Surrogate-model predictions

* diamond cubic Si (Fd-3m), S on Si's site next to interstitial Li: ML-estimated HSE06 Eb (positive = bound) for Fermi energy at the conduction band edge 0.78 eV
* wurtzite GaN (P63mc), Cu on Ga's site next to F on N's site: ML-HSE06 Eb (positive = bound) for Cu_Ga^{2-} + F_N^{2+} ⇌ (Cu_Ga-F_N)^{0} 2.79 eV
* m-HfO2, complex formed by Hf-site Ba and O-site Se (BaHf–SeO): estimated HSE06 Eb (positive = bound) for Ba_Hf^{0} + Se_O^{2+} ⇌ (Ba_Hf-Se_O)^{2+} 3.12 eV
* beta-Ga2O3 (C2/m), Ti on Ga's site next to interstitial C: ML-predicted HSE06 Eb (positive = bound) for Ti_Ga^{+} + C_i^{2+} ⇌ (Ti_Ga-C_i)^{3+} -0.78 eV
* 4H-SiC, complex formed by C-site S and a K interstitial defect (S_C–K_i): ML-predicted HSE06 Eb (positive = bound) for neutral pair from neutral constituents 0.4 eV
* HfZrO4 (hafnium zirconium oxide) (Pc), complex formed by O-site F and a N interstitial defect (F_O–N_i), ordered mixed crystal: ML-estimated HSE06 Eb (positive = bound) for neutral pair from neutral constituents 3.16 eV